In place of calculations or measurements, all entries below give a machine-learned model's estimate of what the named method would yield. Some random noise has been added.

In the estimated DFT-HSE06 description of the Cr_i-Sr_In associate in InP, the binding energy (neutral pair from neutral constituents, isolated defects minus complex) is 1.81 eV.
Density functional theory with estimated DFT-HSE06 puts the pair binding energy for single-layer MoSe2 with an added lithium atom on top of the layer sitting right next to an added boron atom on top of the layer (remark: all defects neutral) at about 1.1 eV.
When the $\mathrm{Ge_{Si}}$–$\mathrm{O_{i}}$ center in β-N$_{4}$Si$_{3}$ (P6$_{3}$/m) is treated with estimated DFT-HSE06, the complex binding energy for neutral pair from neutral constituents (isolated defects minus complex) is about 0.9 eV.
Our estimated DFT-HSE06 estimate of the complex binding energy (neutral pair from neutral constituents, isolated defects minus complex) for a Bi$_{O}$-Ni$_{i}$ pair in HfSiO$_{4}$ (hafnium orthosilicate) (No. 141) is 4.6 eV.
System: a bismuth atom occupying a carbon lattice site next to an interstitial cobalt atom in 4H-carborundum; functional: estimated DFT-HSE06; complex binding energy for neutral pair from neutral constituents (positive if bound): -0.06 eV.
What does estimated DFT-HSE06 give for the binding energy (positive if they attract) (between neutral defects) of the oxygen–bismuth complex (ON–BiN) in h-boron nitride (P63/mmc)? 0.42 eV.
Here the pair binding energy for the nearest-neighbour pair of antimony substituting for S and the fluorine-on-S substitution in single-layer MoS2 (remark: all defects neutral) is given by estimated DFT-HSE06 as 1.2 eV.
Modelling a pair made of a Ni-on-Sr substitution and a Ta-on-Ti substitution in tetragonal strontium titanium trioxide (I4/mcm) with estimated DFT-HSE06, one finds that the association energy for neutral defects (positive if bound) is 0.3 eV.
Note on the vacancy–Sb complex ($\mathrm{V_{Ga}}$–$\mathrm{Sb_{Ga}}$) in CuAu-I ordered In$_{0.5}$Ga$_{0.5}$As (P$\bar{4}$m2, alloy with ordered site occupancy): complex binding energy for neutral pair from neutral constituents (energy released on pairing) with estimated DFT-HSE06 is 1.7 eV.
For reference, the estimated DFT-HSE06 complex binding energy (neutral defects, > 0 is attractive) for Ru(Si)–S(i) in sinoite (Si2N2O) is 2.5 eV.
